Properties predicted by machine learning for materials that may not exist (not first-principles results)

ML-HSE06 + spin-orbit coupling predicts that an In0.375Ga0.625Sb/In0.625Al0.25Ga0.125Sb heterostructure on a (110) In0.375Ga0.625Sb substrate (remark: this method failed a lab check) has an electron barrier from the first layer into the second layer of 0.34 eV.
ML-HSE06 + spin-orbit coupling gives a Hg0.4375Cd0.5625Te/Zn0.1875Mg0.8125S0.0625Te0.9375 heterostructure on a (110) CdTe substrate (remark: this method failed a lab check) an electron barrier from the first layer into the second layer of 1.15 eV.
ML-HSE06 + spin-orbit coupling gives Si0.4375Ge0.5625/Zn0.4375Cd0.3125Mg0.25Se on ZnSe(001) (remark: this method failed a lab check) an electron barrier from the first layer into the second layer of -0.02 eV.
ML-HSE06 + spin-orbit coupling gives an In0.8125Ga0.1875As/In0.6875Al0.3125As0.875Sb0.125 heterostructure on a (001) Al0.375Ga0.625Sb substrate (remark: this method failed a lab check) an electron barrier from the first layer into the second layer of 0.38 eV.
ML-HSE06 + spin-orbit coupling predicts that an AlAs0.0625Sb0.9375/In0.125Ga0.875Sb heterostructure on a (110) GaSb substrate (remark: this method failed a lab check) has an electron barrier from the first layer into the second layer of -0.49 eV.
ML-HSE06 + spin-orbit coupling gives a ZnS/In0.5Al0.5As0.75P0.25 heterostructure on a (001) InP substrate (remark: this method failed a lab check) an electron barrier from the first layer into the second layer of 0.11 eV.
ML-HSE06 + spin-orbit coupling predicts that a GaAs0.875Sb0.125/In0.5Al0.5As0.0625P0.9375 heterostructure on a (001) GaAs substrate (remark: this method failed a lab check) has an electron barrier from the first layer into the second layer of 0.20 eV.
ML-HSE06 + spin-orbit coupling gives AlAs/AlP0.875Sb0.125 on AlAs0.8125P0.1875(001) (remark: this method failed a lab check) an electron barrier from the first layer into the second layer of -0.33 eV.
ML-HSE06 + spin-orbit coupling predicts that AlSb/In0.5Al0.125Ga0.375As0.125Sb0.875 on GaAs0.375Sb0.625(001) (remark: this method failed a lab check) has an electron barrier from the first layer into the second layer of -0.26 eV.
ML-HSE06 + spin-orbit coupling predicts that a ZnSe/Al0.4375Ga0.5625As0.4375P0.5625 heterostructure on a (001) Al0.5Ga0.5P substrate (remark: this method failed a lab check) has an electron barrier from the first layer into the second layer of -0.02 eV.
ML-HSE06 + spin-orbit coupling predicts that a GaAs/Si0.125Ge0.875 heterostructure on a (001) Si0.75Ge0.25 substrate (remark: this method failed a lab check) has an electron barrier from the first layer into the second layer of -0.02 eV.
ML-HSE06 + spin-orbit coupling predicts that a Si0.875Ge0.0625Sn0.0625/Si0.75Ge0.25 heterostructure on a (001) Ge substrate (remark: this method failed a lab check) has an electron barrier from the first layer into the second layer of 0.01 eV.
ML-HSE06 + spin-orbit coupling predicts that an In0.4375Ga0.5625As/GaP heterostructure on a (001) InP substrate (remark: this method failed a lab check) has an electron barrier from the first layer into the second layer of 0.32 eV.
ML-HSE06 + spin-orbit coupling predicts that an In0.9375Ga0.0625Sb/Zn0.1875Cd0.3125Mg0.5Se heterostructure on a (001) GaSb substrate (remark: this method failed a lab check) has an electron barrier from the first layer into the second layer of 0.14 eV.
ML-HSE06 + spin-orbit coupling gives an In0.25Ga0.75N/In0.1875Al0.3125Ga0.5N heterostructure on a (0001) GaN substrate (remark: this method failed a lab check) an electron barrier from the first layer into the second layer of 0.51 eV.
ML-HSE06 + spin-orbit coupling predicts that Al0.0625Ga0.9375As0.3125P0.6875/GaAs0.3125P0.6875 on GaAs(001) (remark: this method failed a lab check) has an electron barrier from the first layer into the second layer of 0.01 eV.
ML-HSE06 + spin-orbit coupling predicts that Al0.8125Ga0.1875P/Al0.3125Ga0.6875P on Al0.5Ga0.5P(110) (remark: this method failed a lab check) has an electron barrier from the first layer into the second layer of 0.31 eV.
ML-HSE06 + spin-orbit coupling predicts that a Hg0.625Zn0.375S0.8125Te0.1875/GaAs0.5625P0.4375 heterostructure on a (001) Zn0.0625Cd0.9375S substrate (remark: this method failed a lab check) has an electron barrier from the first layer into the second layer of 0.93 eV.
ML-HSE06 + spin-orbit coupling predicts that an Al0.875Ga0.125Sb/InAs0.75P0.25 heterostructure on a (110) GaSb substrate (remark: this method failed a lab check) has an electron barrier from the first layer into the second layer of -1.34 eV.
ML-HSE06 + spin-orbit coupling gives GaAs/GaAs0.3125P0.4375Sb0.25 on GaAs(001) (remark: this method failed a lab check) an electron barrier from the first layer into the second layer of 0.29 eV.
ML-HSE06 + spin-orbit coupling gives an AlAs0.8125P0.1875/Al0.1875Ga0.8125As0.75P0.25 heterostructure on a (001) GaAs substrate (remark: this method failed a lab check) an electron barrier from the first layer into the second layer of 0.25 eV.
ML-HSE06 + spin-orbit coupling predicts that In0.1875Al0.6875Ga0.125N/In0.375Ga0.625N on GaN(10−10) (remark: this method failed a lab check) has an electron barrier from the first layer into the second layer of -1.03 eV.
ML-HSE06 + spin-orbit coupling gives In0.125Al0.875P/In0.3125Al0.6875As0.875P0.125 on InP(001) (remark: this method failed a lab check) an electron barrier from the first layer into the second layer of 0.45 eV.
ML-HSE06 + spin-orbit coupling predicts that an In0.1875Ga0.8125P/AlAs0.3125P0.6875 heterostructure on a (110) GaP substrate (remark: this method failed a lab check) has an electron barrier from the first layer into the second layer of -0.47 eV.